Machine-learning estimates, not calculations

Calculations on Cu(i)^0 in SiC (3C) with ML-estimated r2SCAN yield a kinetic barrier to long-range diffusion of 1.44 eV.